| formula | symmetry | case | functional | remark | result |
|---|---|---|---|---|---|
| C₁₅H₁₉N | P1̄, #2 | - | ML-r²SCAN+rVV10 | - | estimated electronic band gap 3.40 eV |
| Be₃V₂Cu₂TeSe₆(0001) surface | P6̄c2, #188 | from the bulk band edges | ML-DFT-HSE06 | - | VBM depth below vacuum 5.01 eV |
| PbPtBr₆ | C2/c, #15 | Tm_{Pt} defect | an ML model of the study of a defect (r²SCAN+rVV10, against HSE06's band edges) | further charges may be stable | defect formation energy (DFE) with E_F at the center of the band gap, under defect-favoring growth conditions 1.19 eV |
| W(110) on NaCl(110) (rock salt structure) | - | - | ML-r²SCAN+rVV10 | this method failed a lab check | separation work 0.63 J m-2 |
| ScAlSbAs(401̄) surface | C2/c, #15 | - | ML-RPBE | - | RPBE-calculated nitrogen adsorption energy ΔE_N* 0.09 eV |
| glassy SnZrHfInOx (Sn:Zr:Hf:In = 56:23:16:5) | - | - | ML-DFT-r2SCAN | a learned potential made the glass | static relative permittivity 16.8 |
| PrIrTe(100) surface | F4̄3m, #216 | - | ML-r²SCAN+rVV10 | - | surface energy 1.07 J m-2 |
| AgH₂₃C₂₄N₈O₄ | P1̄, #2 | - | ML-r²SCAN+rVV10 | - | shear modulus 5.6 GPa |
| Ti₁₅VS₃₂ | R3̄m, #166 | - | ML-DFT-r2SCAN | - | formation enthalpy -1.44 eV per atom |
| PbBi2O5 | Fmm2 | - | ML-r²SCAN+rVV10 | - | formation enthalpy -1.18 eV per atom |
| GaAs/AlPSb (37.5% Sb) heterojunction, coherently strained to (001)-oriented In₀.₁₈₇₅Ga₀.₈₁₂₅As | - | - | ML-HSE06 + spin-orbit coupling | this method failed a lab check | valence-band edge of GaAs above that of AlP₀.₆₂₅Sb₀.₃₇₅ 0.19 eV |
| glassy Ta-Si-Al-Y-O-N (cation ratio Ta:Si:Al:Y = 45:42:9:4, N/(N+O) = 0.17) | - | - | an ML model of a learned potential | - | density 4.96 g/cm^3 |
| BaPtO3 | C2/c | Ba and Pt on each other's sites, charge: 0 | ML-DFT-r2SCAN | - | energy cost of swapping two nearby atoms 5.12 eV |
| KCoSi₂O₆ | C2/c, #15 | - | ML-DFT-r2SCAN | - | incompressibility 140 GPa |
| Nb₂Se₃(101̄) (P2₁/m)/Ba₅Sb₄(001) (Cmce) stack | - | - | ML-r²SCAN+rVV10 with HSE06 band edges | this method failed a lab check | n-type Schottky barrier 0.70 eV |
| CdICl | P21/m | (101) surface, from the bulk band edges | ML-r²SCAN+rVV10 | - | VBM depth below vacuum 6.91 eV |
| Rb₂Zn₃Se₄(001) surface | Ibam, #72 | - | ML-DFT-r2SCAN | - | VBM depth below vacuum 2.80 eV |
| Ca₃ZnSr₁₂ | P4/mmm, #123 | - | ML-DFT-r2SCAN | - | estimated electronic band gap 0.00 eV |
| ZrRuB4 | Pbam | - | ML-DFT-r2SCAN | - | electron-phonon resistivity at 300 K 38.8 micro-ohm cm |
| LiFeTe₄O₁₀ | Pnc2, #30 | - | ML-r²SCAN+U and HSE06 | - | static dielectric constant 18.7 |
| HfO₂(001) (P4₂/nmc)/MgCN₂(011̄2) (R3̄m) heterostructure | - | - | ML-r²SCAN+rVV10 with HSE06 band edges | - | valence-band edge of HfO₂ above that of MgCN₂ -1.82 eV |
| Ni₃MnGa₂O₈(001) surface | Imma, #74 | - | ML-r²SCAN+U | - | VBM depth below vacuum 6.49 eV |
| Ba₃SrPd₁₅Pt₅(102) surface | I4̄2m, #121 | - | ML-RPBE | - | RPBE-calculated oxygen adsorption energy ΔE_O* 0.51 eV |
| NiBe₂ | P6₃/mmc, #194 | - | ML-DFT-r2SCAN | - | shear modulus 116 GPa |
| InP/Al0.9375Ga0.0625As0.375Sb0.625 on InP(001) | - | - | ML-HSE06 + spin-orbit coupling | this method failed a lab check | conduction-band edge of Al₀.₉₃₇₅Ga₀.₀₆₂₅As₀.₃₇₅Sb₀.₆₂₅ above that of InP 0.64 eV |
| boron diselenide | P2₁/c, #14 | Hᵢ defect, in the growth that favours it most | ML-r²SCAN+rVV10 with HSE06 band edges | further charges may be stable | defect formation energy E^f for a mid-gap Fermi level 1.43 eV |
| LiZnNi4O8 | C2/m | - | ML-r²SCAN+U | - | incompressibility 149 GPa |
| BaZn2Si2O7 | Cmcm | Y on Ba's site, in the growth that favours it most | ML-r²SCAN with HSE06 band edges | further charges may be stable | defect formation energy E^f for a mid-gap Fermi level 0.96 eV |
| amorphous SiO₂–HfO₂ dielectric stack incorporating a layer of Nb–In–O with cation fractions of 75% Nb and 25% In | - | - | ML-DFT-r2SCAN | a learned potential made the glass; this method failed a lab check; the HfO2 is largely crystalline | V_t shift -0.177 V |
| largely disordered Pb3Al on amorphous Al2O3 | - | - | ML-DFT-r2SCAN | a learned potential made the glass | unrelaxed interfacial separation energy per unit area 0.68 J m-2 |
| Pr₂W₂O₉ | P2₁/c, #14 | - | ML-DFT-HSE06 | 4f levels left out | estimated electronic band gap 4.61 eV |
| SiGe (15.625% Ge)/GaAs heterojunction, coherently strained to (001)-oriented GaAs | - | - | ML-HSE06 + spin-orbit coupling | this method failed a lab check | conduction-band edge of GaAs above that of Si₀.₈₄₃₇₅Ge₀.₁₅₆₂₅ 0.52 eV |